Estimated by a model fitted to DFT

film of C2/m TaAs$_2$ (10-1) on Pm-3n Cr$_3$Si (100) | ML-r2SCAN+rVV10 | interface separation energy: 2.6 J/m2
film of Pm-3m HoMg (100) on Pm-3m PbTiO$_3$ (110) | ML-r2SCAN+rVV10 (remark: this method failed a lab check: work of separation) | interface separation energy: 3.5 J/m2
Pmc21 AlGaN2(010) [wurtzite (10-10)] on R-3m RbDyS2(0001) | ML-r2SCAN+rVV10 | interface separation energy: 0.3 J/m2
I41/amd Sn(110) on R-3m RbLuS2(0001) | ML-r2SCAN+rVV10 (remark: this method failed a lab check: work of separation) | interface separation energy: 0.3 J/m2
film of P6/mmm SrPd$_5$ (10-10) on P6$_3$/mmc Pt$_2$Si$_3$ (0001) | ML-r2SCAN+rVV10 | interface separation energy: 3.9 J/m2
film of Fd-3m TiW (110) [bcc (110)] on Pm-3m FeCo (110) | ML-r2SCAN+rVV10 | interface separation energy: 5.4 J/m2
film of Cmcm TaB (111) on Imm2 Cu$_2$GeTe$_3$ (010) | ML-r2SCAN+rVV10 | interface separation energy: 1.9 J/m2
film of Cmmm Ta$_5$B$_6$ (111) on P6$_3$/mmc WS$_2$ (0001) | ML-r2SCAN+rVV10 (remark: this method failed a lab check: work of separation) | interface separation energy: 0.7 J/m2
Im-3m Ta(111) on F-43m BP(110) | ML-r2SCAN+rVV10 (remark: this method failed a lab check: work of separation) | interface separation energy: 3.3 J/m2
film of Pnma YF$_3$ (010) on Fd-3m La$_2$Hf$_2$O$_7$ (110) | ML-r2SCAN+rVV10 | interface separation energy: 0.8 J/m2
film of P-62m Pd$_2$Ge (10-10) on R-3m NaRhO$_2$ (10-14) | ML-r2SCAN+rVV10 (remark: this method failed a lab check: work of separation) | interface separation energy: 1.6 J/m2
I4/mmm WSi2(110) on Pm-3m VRh3(110) | ML-r2SCAN+rVV10 | interface separation energy: 4.7 J/m2